Compound  Symmetry  Theory  Hyperbolic bandwidth [eV]
Zr4C2AgIn  P-6m2  ML-DFT (r2SCAN)  0.000
RuMg2Y2  No. 139  ML-DFT (r2SCAN)  0.000
Al4In2PdCa  No. 123  ML-DFT (r2SCAN)  0.000
RhTaTiSi2  No. 12  ML-DFT (r2SCAN)  0.000
BiLa4S2Se  No. 156  ML-r2SCAN+rVV10  0.000
CeY3Al2Te6  No. 12  ML-r2SCAN+rVV10  0.000
In2HfMg  No. 123  ML-DFT (r2SCAN)  0.000
PdPt2Cu9  P4/mmm  ML-DFT (r2SCAN)  0.000
Sc2CP  No. 194  ML-DFT (r2SCAN)  0.663
Au4Mg7Ba3  No. 12  ML-DFT (r2SCAN)  0.000
PdNi7Sb2P2  No. 139  ML-DFT (r2SCAN)  0.000
Pt10Fe5Mg2Y3Ba5  No. 156  ML-DFT (r2SCAN)  0.000
Te5S2  No. 139  ML-r2SCAN+rVV10  0.275
SrY7Cu4Ag2Sn14  Amm2  ML-DFT (r2SCAN)  0.000
Pd6SrAs2  No. 123  ML-DFT (r2SCAN)  0.000
Zn6CdY  No. 166  ML-DFT (r2SCAN)  0.000
Mn4Ti3Hf  No. 123  ML-DFT (r2SCAN)  0.000
DyErAl3Sn4  Pm  ML-DFT (r2SCAN)  0.000
Y3As2RhIn3  P-62m  ML-DFT (r2SCAN)  0.000
Nb6WMo  Amm2  ML-DFT (r2SCAN)  0.000
NiIn2Ge  No. 194  ML-DFT (r2SCAN)  0.000
MgTiLa2N  No. 123  ML-DFT (r2SCAN)  0.000
Cu3V5BS10  No. 11  ML-DFT (r2SCAN)  0.000
V4AgAu5  No. 123  ML-DFT (r2SCAN)  0.000
Pd10Zn4SrBa  No. 119  ML-DFT (r2SCAN)  0.000
Pd3YSi  No. 99  ML-DFT (r2SCAN)  0.000
Zr5Si3C  P63/mcm  ML-DFT (r2SCAN)  0.000
BeRh5Mg2H2  No. 127  ML-DFT (r2SCAN)  0.000
NiFe3Te8  R-3m  ML-r2SCAN+rVV10  0.000
MoPd12Ga3  P4/mmm  ML-DFT (r2SCAN)  0.000
Pd12HfTi3  No. 123  ML-DFT (r2SCAN)  0.000
YRhGa  Cmcm  ML-DFT (r2SCAN)  0.000